Estimates for ideal, clean interfaces

Formula	Method	Remark	Work per unit area to separate the interface into two free surfaces [J m⁻²]
Pd (111) deposited on LaOS (110)	ML-predicted r2SCAN+rVV10	this method failed a lab check: work of separation	1.47
I41md TaAs(001) on Fm-3m TbN(100)	ML-predicted r2SCAN+rVV10	this method failed a lab check: work of separation	3.81
Hf (0001) deposited on ScTe (10-10)	ML-predicted r2SCAN+rVV10	-	1.48
BaSnO3 (110) deposited on Cs2TeCl6 (110)	ML-predicted r2SCAN+rVV10	-	0.78
TmAu (111) deposited on Ti3AlC (100)	ML-predicted r2SCAN+rVV10	-	2.73
P63/mmc Mg(10-10) on Cmcm InI(111)	ML-predicted r2SCAN+rVV10	this method failed a lab check: work of separation	0.61
CuAu (110) deposited on LuVO4 (100)	ML-predicted r2SCAN+rVV10	this method failed a lab check: work of separation	0.81
LiTa3O8 (110) deposited on cubic GeTe (110)	ML-predicted r2SCAN+rVV10	-	0.41
rhombohedral Ga2O3 (10-11) deposited on CuGaO2 (11-20)	ML-predicted r2SCAN+rVV10	-	1.78
Pt2Si (100) deposited on ZrS (001)	ML-predicted r2SCAN+rVV10	-	1.25
Cmcm Pd3Te2(010) on I41/a SrMoO4(001)	ML-predicted r2SCAN+rVV10	this method failed a lab check: work of separation	0.68
P6/mmm SrPd5(10-10) on Fm-3m LaP(100)	ML-predicted r2SCAN+rVV10	this method failed a lab check: work of separation	2.45
Nb5Si3 (110) deposited on Ni (100)	ML-predicted r2SCAN+rVV10	-	4.64
Ir (100) deposited on ScS (100)	ML-predicted r2SCAN+rVV10	-	3.2
YZn (111) deposited on Ag2SiS3 (10-1)	ML-predicted r2SCAN+rVV10	this method failed a lab check: work of separation	1.53
LaCu2 (0001) deposited on TiIr3 (111)	ML-predicted r2SCAN+rVV10	-	3.62